ML-r²SCAN+rVV10 with HSE06 band edges gives C2/c BiVO4(010) on Pnnm OsP2(101) a valence band offset Ev(BiVO₄) − Ev(OsP₂) of -2.21 eV.
ML-r²SCAN+rVV10 with HSE06 band edges gives a cubic TiCoSb(100)/hexagonal Si₃N₄(101̄0) junction a valence band offset Ev(TiCoSb) − Ev(Si₃N₄) of 1.39 eV.
ML-r²SCAN+rVV10 with HSE06 band edges predicts that a NaCl-type LuN(100)/cubic SrS(100) junction has a valence band offset Ev(LuN) − Ev(SrS) of 1.63 eV.
ML-r²SCAN+rVV10 with HSE06 band edges gives I41/amd ZrSiO4(100) on P-3m1 Pr2O3(0001) (remark: 4f levels left out) a valence band offset Ev(ZrSiO₄) − Ev(Pr₂O₃) of -1.14 eV.